# Surrogate-model predictions for real and hypothetical materials

formula, theory, remark, Young's modulus [GPa]
amorphous Si62Co15K15B8 oxide, ML-r2SCAN+rVV10, a learned potential made the glass, 45.5
"melt-quenched amorphous P2O5-SiO2-ZnO (29.8 mol% ZnO and 24.2 mol% P2O5, balance SiO2)", ML-r2SCAN+rVV10, a learned potential made the glass, 54
"melt-quenched amorphous GeO2-ZnO-Ga2O3-SnO2 (27.8 mol% ZnO, 13.9 mol% SnO2 and 7 mol% Ga2O3, balance GeO2)", ML-r2SCAN+rVV10, a learned potential made the glass, 84
melt-quenched amorphous Te50In27Si23, ML-r2SCAN+rVV10, a learned potential made the glass, 26.9
melt-quenched amorphous WOxNy (N/(N+O) = 0.66), ML-r2SCAN+rVV10, a learned potential made the glass, 123
amorphous B44Al41Ge15 oxide, ML-r2SCAN+rVV10, a learned potential made the glass, 74
amorphous Zn20Te80, ML-r2SCAN+rVV10, a learned potential made the glass, 22.5
"melt-quenched amorphous ZnO-MgO-Al2O3-WO3 (32.2 mol% MgO, 14.9 mol% Al2O3 and 6.9 mol% WO3, balance ZnO)", ML-r2SCAN+rVV10, a learned potential made the glass, 107
amorphous Si46Sr35Y19 oxide, ML-r2SCAN+rVV10, a learned potential made the glass, 71
melt-quenched amorphous C0.3N0.27Si0.22H0.21 (2.864 g/cm3), ML-r2SCAN+rVV10, a learned potential made the glass, 272
melt-quenched amorphous C71N19Si8O2 (2.420 g/cm3), ML-r2SCAN+rVV10, a learned potential made the glass, 243
"melt-quenched amorphous TeO2-La2O3-B2O3 (22.7 mol% La2O3 and 10.7 mol% B2O3, balance TeO2)", ML-r2SCAN+rVV10, a learned potential made the glass, 47.7
melt-quenched amorphous As41Mg33Te18Se8, ML-r2SCAN+rVV10, a learned potential made the glass, 38.4
"melt-quenched amorphous In2O3/WO3/HfO2-doped SnO2 (9.3 mol% In2O3, 6.6 mol% WO3 and 4.4 mol% HfO2)", ML-r2SCAN+rVV10, a learned potential made the glass, 121
melt-quenched amorphous Hf0.67Si0.33OxNy (N/(N+O) = 0.56), ML-r2SCAN+rVV10, a learned potential made the glass, 160
"melt-quenched amorphous Al2O3-TiO2-La2O3 (38.6 mol% Al2O3 and 18.9 mol% La2O3, balance TiO2)", ML-r2SCAN+rVV10, a learned potential made the glass, 111